Estimates, from a fitted model

# ML-estimated refraction index
Na2GeTe3 = 2.81
NbMnKF8 = 1.48
Ga2SiO4.09F1.8H0.2 = 1.68
Dy2Se3 (dysprosium(III) selenide) = 2.96
FePr3TeO9 = 2.16
Sn3Bi4O12 = 2.32
Ba2SeO5 = 1.76
Mg2As1.9P0.1O7 = 1.68
CrCaBi2S7 = 3.34
In2CdTm4S10 = 2.50
PrAgTe2 (R-3m) = 3.47
CoSi3Bi4As2O18 = 2.00
IrTlF6 = 1.72
HoCsO2 = 1.93
ErEuO3 = 2.03
Na2NP2O7 = 1.52
CdSb4S8 = 3.35
Gd2AsCl3 = 2.45
PtIn3Pr3O11 = 2.18
Hg2Cs5I4Br5 (I4/mcm) = 1.80
Fe2Si0.85Ge0.15Te4 = 3.67
HgN2Sn = 2.80
CuN2H6F2 = 1.58
Ca0.76Sr0.24TiGeO5 = 2.04
Mg2.78Fe0.22P2O8 = 1.56
Cd4FeNi4O2F15 = 1.63
In8MnGe3Se7 = 3.28
Eu2O11Si4 = 1.71
AlZrCsO4 = 1.76
Mn2K2Se3O12 = 1.68
Cs0.95K0.05F = 1.48
HfSrSi3O9 (P-6c2) = 1.65